Surrogate-model predictions

| Compound | Space group | System | Method | Result |
|---|---|---|---|---|
| wurtzite BeO | - | Fe_Be-Si_Be pair | surrogate HSE06 | binding energy (positive if they attract) (Fe_Be(-1) + Si_Be(0) → Fe_Be–Si_Be(-1)) 1.13 eV |
| h-BN | - | nearest-neighbour pair of an interstitial Cu atom and Cd occupying one B site | ML-predicted HSE06 | stabilization energy of the pair in Cd_B(-1) + Cu_i(-1) → Cd_B–Cu_i(-2) 0.29 eV |
| alpha-Al2O3 | - | C on the O site next to an extra, interstitial F atom | estimated HSE06 | binding energy of the -1 complex 1.23 eV |
| zinc-blende GaAs | F-43m | Cu on Ga's site next to interstitial Cr | surrogate HSE06 | binding energy (positive if they attract) (Fermi level at the valence band's top) 0.98 eV |
| monoclinic HfO2 | - | Be_Hf-Mg_Hf complex | surrogate HSE06 | pair binding energy for a Fermi level at mid-gap -0.53 eV |
| monoclinic ZrO2 | - | Na at a site normally held by Zr and the Ga-on-Zr substitution on neighbouring sites | estimated HSE06 | complex binding energy, Ga_Zr(-1) + Na_Zr(-3) → Ga_Zr–Na_Zr(-4) -0.18 eV |
| α-quartz SiO2 | - | Cd_Si substitutional defect and one Zr atom in place of a host Si atom side by side | ML-HSE06 | binding energy (positive if they attract) (Cd_Si(+1) + Zr_Si(0) → Cd_Si–Zr_Si(+1)) 0.51 eV |
| monoclinic Ga2O3 | - | carbon atom occupying an oxygen site next to molybdenum in place of one gallium atom | ML-HSE06 | defect-pair binding energy for C_O(+4) + Mo_Ga(+3) → C_O–Mo_Ga(+7) -2.88 eV |
| α-GaN | - | B_Ga-Co_i complex | ML-estimated HSE06 | binding energy of the pair in charge state +1 0.78 eV |
| zinc-blende AlAs | F-43m | interstitial Cr as a nearest neighbour of La occupying one Al site | ML-predicted HSE06 | binding energy in the neutral charge state 0.25 eV |
| zinc-blende ZnSe | - | Se-on-Zn substitution with an extra Cu atom between lattice sites as its nearest neighbour | surrogate HSE06 | binding energy with the Fermi level at the valence band's top -0.08 eV |
| rhombohedral LaAlO3 | - | C_Al-S_O complex | estimated HSE06 | binding energy (positive if they attract) (C_Al(+1) + S_O(+2) → C_Al–S_O(+3)) 1.75 eV |